Surrogate-model predictions for real and hypothetical materials (not calculations)

ML-r2SCAN+rVV10 run on P6_3/mmc Os (0001)/Pm-3m CuAu3 (110) stack, lattice match 4 (remark: this method failed a lab check) finished: W_sep = 3.63 J m-2
ML-r2SCAN+rVV10 run on Pmmn CrSBr (001)/Pn-3m Cu2O (110) stack (remark: this method failed a lab check) finished: W_sep = 0.62 J m-2
ML-r2SCAN+rVV10 run on Fd-3m Ca2Nb2O7 (110)/P6_3/mmc MoTe2 (0001) stack (remark: this method failed a lab check) finished: W_sep = 0.28 J m-2
ML-r2SCAN+rVV10 run on Fm-3m Al(111) on F-43m GaAs(111)B, fit 3 (remark: this method failed a lab check) finished: W_sep = 1.33 J m-2
ML-r2SCAN+rVV10 run on Fd-3m ZnCr2O4 (100)/Pnma Ba3GeO (010) stack (remark: this method failed a lab check) finished: W_sep = 2.14 J m-2
ML-r2SCAN+rVV10 run on C2/m CuAl (10-1)/Pm-3m ZrRu (111) stack (remark: this method failed a lab check) finished: W_sep = 4.42 J m-2
ML-r2SCAN+rVV10 run on P6_3/mmc Al5C3N (0001)/P4_12_12 TeO2 (100) stack (remark: this method failed a lab check) finished: W_sep = 0.79 J m-2
ML-r2SCAN+rVV10 run on Pmn2_1 WTe2 (001)/F-43m AlAs (110) stack (remark: this method failed a lab check) finished: W_sep = 0.24 J m-2
ML-r2SCAN+rVV10 run on Fm-3m Al (111)/P6_222 NbGe2 (0001) stack, lattice match 3 (remark: this method failed a lab check) finished: W_sep = 2.74 J m-2
ML-r2SCAN+rVV10 run on Fm-3m Al (110)/Pm-3m LaMg (110) stack (remark: this method failed a lab check) finished: W_sep = 2.08 J m-2
ML-r2SCAN+rVV10 run on Fm-3m Ir (111)/Pbcn CaB2O4 (101) stack (remark: this method failed a lab check) finished: W_sep = 0.81 J m-2
ML-r2SCAN+rVV10 run on Cc Cu2SiSe3(010) on P42/mnm GeO2(100) (remark: this method failed a lab check) finished: W_sep = 0.62 J m-2
ML-r2SCAN+rVV10 run on P6_222 TaGe2 (0001)/Pmc2_1 InGaN2 (100) [wurtzite (11-20)] stack (remark: this method failed a lab check) finished: W_sep = 2.42 J m-2
ML-r2SCAN+rVV10 run on P2_13 CoSi (100)/I-42d CuGaSe2 (110) stack (remark: this method failed a lab check) finished: W_sep = 1.23 J m-2
ML-r2SCAN+rVV10 run on P6_3/mmc Ti3Al (0001)/R-3m RbNdS2 (0001) stack (remark: this method failed a lab check) finished: W_sep = 0.25 J m-2
ML-r2SCAN+rVV10 run on Pm-3m ZrRu (110)/I4/mmm Sr3Ti2O7 (001) stack (remark: this method failed a lab check) finished: W_sep = 1.39 J m-2
ML-r2SCAN+rVV10 run on Pnma TiSi (001)/F-43m AlP (110) stack (remark: this method failed a lab check) finished: W_sep = 1.49 J m-2
ML-r2SCAN+rVV10 run on R-3m Bi4Se3 (0001)/P6_3/mmc Ti2AlC (0001) stack (remark: this method failed a lab check) finished: W_sep = 3.06 J m-2
ML-r2SCAN+rVV10 run on Fm-3m Ir (111)/P4/mmm TiAlN2 (001) [rock salt (100)] stack (remark: this method failed a lab check) finished: W_sep = 4.11 J m-2
ML-r2SCAN+rVV10 run on R-3m B13C2 (01-12)/Fm-3m MgS (100) stack (remark: this method failed a lab check) finished: W_sep = 1.54 J m-2
ML-r2SCAN+rVV10 run on Cmcm Sr3Sn2O7 (100)/Fd-3m Si (110) stack, lattice match 2 (remark: this method failed a lab check) finished: W_sep = 1.05 J m-2
ML-r2SCAN+rVV10 run on P4/nmm PrOBr (001)/P-42_1m BaTe3 (100) stack (remark: this method failed a lab check) finished: W_sep = 0.21 J m-2
ML-r2SCAN+rVV10 run on Fm-3m ZrC (100)/Cmcm SrSn (001) stack (remark: this method failed a lab check) finished: W_sep = 1.12 J m-2
ML-r2SCAN+rVV10 run on P4_2/mnm RuO2 (101)/P4/nmm SnO (001) stack (remark: this method failed a lab check) finished: W_sep = 1.06 J m-2